Approximate values from a learned model for known or invented materials

compound	space group	functional	predicted E_gap [eV]
monoclinic Sr7ScRh8W8O48	C2	ML-DFT (r2SCAN)	0.00
Mg16TeSe8S7	I-42m	ML-r²SCANh	3.72
rhombohedral MgZrY2	R-3m	ML-DFT (r2SCAN)	0.00
triclinic V2Ti13	P-1	ML-DFT (r2SCAN)	0.00
trigonal ordered Th2Ta0.5Nb0.5Se6	P-3m1	ML-r²SCAN+D4	0.00
tetragonal SrHf2Sc	I4/mcm	ML-DFT (r2SCAN)	0.00
monoclinic TaSbF10	C2/c	ML-r²SCAN+rVV10	5.90
hexagonal NaBC	P6_3/mmc	ML-r²SCAN+rVV10	1.03